Estimates for ideal, clean interfaces

Compound & Theory & Remark & Work of separation [J/m²] \\
\hline
P6/mmm SrPd5(11-21) on Pnma Mg2SiO4(010) & ML-r2SCAN+rVV10 & this method failed a lab check: work of separation & 1.5 \\
Cu$_3$Sn(001)/BaHCl(001) interface & ML-r2SCAN+rVV10 & this method failed a lab check: work of separation & 0.3 \\
Mo(110) coating on C(111) (diamond structure) & ML-r2SCAN+rVV10 & this method failed its lab check & 3 \\
Fm-3m Au(100) on P4/mmm Sr2Nb5O9(001) & ML-r2SCAN+rVV10 & - & 1.7 \\